Surrogate-model predictions

Compound & Space group & Case & Method & Result \\
\hline
ordered Hf$_{0.5}$Zr$_{0.5}$O$_{2}$ & Pc & ($\mathrm{Se_{O}}$–$\mathrm{O_{i}}$) defect complex, alloy in an ordered configuration & ML-HSE06 & binding energy (positive if they attract) (Se_O(+2) + O_i(0) → Se_O–O_i(+2)) 1.92 eV \\
beta-Si$_{3}$N$_{4}$ & - & ($\mathrm{Ga_{Si}}$–$\mathrm{Mg_{Si}}$) defect complex & ML-HSE06 & binding energy (positive if they attract) (Ga_Si(-1) + Mg_Si(-1) → Ga_Si–Mg_Si(-2)) -0.34 eV \\
zinc-blende Si$_{0.5}$Ge$_{0.5}$ & - & ($\mathrm{Ca_{Ge}}$–$\mathrm{Sn_{Ge}}$) defect complex, alloy in an ordered configuration & ML-estimated HSE06 & binding energy (positive if they attract) (Ca_Ge(0) + Sn_Ge(0) → Ca_Ge–Sn_Ge(0)) 0.24 eV \\
c-BN & - & ($\mathrm{Ti_{B}}$–$\mathrm{Vac_{B}}$) defect complex & ML-predicted HSE06 & binding energy (positive if they attract) (Ti_B(+1) + v_B(-1) → Ti_B–v_B(0)) 2.47 eV \\
B1 MgO & - & ($\mathrm{P_{Mg}}$–$\mathrm{Vac_{O}}$) defect complex & ML-estimated HSE06 & binding energy (positive if they attract) (P_Mg(+1) + v_O(+1) → P_Mg–v_O(+2)) 0.45 eV \\
HfO2 & Pca21 & Y on Hf's site next to interstitial Ni & estimated HSE06 & binding energy (positive if they attract) (Fermi level at the host's own trapped hole's level) 0.52 eV \\
wurtzite ZnO & P63mc & interstitial Cu next to interstitial K & estimated HSE06 & binding energy (positive if they attract) (Cu_i(+1) + K_i(+1) → Cu_i–K_i(+2)) -0.28 eV \\
diamond cubic Si & - & ($\mathrm{O_{Si}}$–$\mathrm{Na_{i}}$) defect complex & estimated HSE06 & binding energy (positive if they attract) (O_Si(0) + Na_i(+1) → O_Si–Na_i(+1)) 0.9 eV \\